Machine-learning estimates, not calculations

[ML-HSE06] baddeleyite-type hafnium oxide, Lu(Hf)-V(Hf) complex: binding energy Eb ((Lu(Hf)–V(Hf))′′′ from Lu(Hf)′ + V(Hf)′′, positive = bound) = -0.02 eV